Values estimated by a neural network for materials that may not exist:

ML-r2SCAN+rVV10 run on NiAs(10-10)/SnO2(110) junction (remark: this method failed a lab check) finished: W_sep = 1.01 J/m2
ML-DFT-r2SCAN run on LaMn3C2 in Amm2 finished: plasma frequency = 2.35 eV
ML-r2SCAN+rVV10 run on C4H10Hg2O6P2 in P21/c finished: CBM effective mass = 1.11 m0
ML-r2SCAN+rVV10 run on amorphous magnesium tin boron oxynitride (Sn/(Mg+Sn+B) = 0.41, B/(Mg+Sn+B) = 0.12, N/(N+O) = 0.15) (remark: a learned potential made the glass) finished: formation energy per atom (E_form) = -2.07 eV per atom